Rough figures, taken from calculations and perturbed at random.

The approximate r2SCAN+rVV10 with HSE06 band edges functional places the p-SBH for the Au(100)–1L-PdS2 interface (remark: this method failed a lab check: a barrier's change between two contacts, against spectra) at about 2.15 eV.
Modelling the ZrSi/CdSe(10-10) interface (remark: this method failed a lab check: a barrier's change between two contacts on one III–V crystal; this method failed a lab check: a barrier's change between two nitrides or other such compounds on Si or Ge) with approximate r2SCAN with HSE06 band edges, one finds that the p-SBH is about 2.02 eV.
For the W(100)–1L-ZrSe3 interface (remark: the sheet didn't stay whole; this method failed a lab check: a barrier's change between two contacts, against spectra), approximate r2SCAN+rVV10 with HSE06 band edges gives the p-SBH as 1.41 eV.
According to approximate r2SCAN+rVV10 with HSE06 band edges, the p-SBH for Fm-3m Cu(100) on P42/mnm NiF2(100) (remark: this method failed a lab check: a barrier's change between two metals on one substrate) equals 3.7 eV.
The value we adopt for the approximate r2SCAN with HSE06 band edges p-SBH of the La3Se4/In2AsP(001) interface (remark: this method failed its lab check) is about 0.90 eV.
We report the approximate r2SCAN with HSE06 band edges p-SBH for the Sc3Si5/Si(110) interface, with Sb segregated at the interface (remark: this method failed its lab check) as about 0.94 eV.
The short answer is that the approximate r2SCAN+rVV10 with HSE06 band edges p-SBH for the TaC(100)–1L-SnO interface (remark: this method failed a lab check: a barrier's change between two contacts, against spectra) is 2.61 eV.
Approximate r2SCAN with HSE06 band edges p-SBH for the SrSi/Ge(110) interface: 0.24 eV.
Approximate r2SCAN with hybrid band edges | BeHfO3/InGaAs2 (remark: a learned potential made the glass; this method failed its lab check) | valence band offset (barrier for holes) | about 2.83 eV
This section concerns the VTe2–1L-MoSi2N4 interface (remark: this method failed a lab check: a barrier's change between two contacts, against spectra), whose p-SBH in approximate r2SCAN+rVV10 with HSE06 band edges is about 1.42 eV.
This section concerns the ScNi/3C-SiC(110) interface (remark: this method failed its lab check), whose p-SBH in approximate r2SCAN with HSE06 band edges is 2.41 eV.
The approximate r2SCAN+rVV10 with HSE06 band edges number for the p-SBH of a film of Lu(0001) on AgInTe2(110) (remark: this method failed a lab check: a barrier's change between two metals on one substrate) is 0.41 eV.
For the CuS2/GaN(10-10) interface (remark: this method failed its lab check), the approximate r2SCAN with HSE06 band edges p-SBH is about 2.18 eV.
Approximate r2SCAN+rVV10 with HSE06 band edges puts the p-SBH for a film of NbC(100) on CuGaSe2(110) (remark: this method failed a lab check: a barrier's change between two metals on one substrate) at 0.68 eV.
The value we adopt for the approximate r2SCAN+rVV10 with HSE06 band edges p-SBH of monolayer HfSe2 on Co(10-10) (remark: this method failed a lab check: a barrier's change between two contacts, against spectra) is about 0.98 eV.
For the Ni2In/InGaAs2(001) interface (remark: this method failed its lab check), the p-SBH expected from approximate r2SCAN with HSE06 band edges is 0.47 eV.
For the p-SBH of a film of bcc W(100) on Cu2HgSiS4(110) (remark: this method failed a lab check: a barrier's change between two metals on one substrate), approximate r2SCAN+rVV10 with HSE06 band edges yields 1.57 eV.
Turning to monolayer PbI2 on TaN(100) (remark: the sheet didn't stay whole; this method failed a lab check: a barrier's change between two contacts, against spectra), the approximate r2SCAN+rVV10 with HSE06 band edges p-SBH amounts to about 2.08 eV.
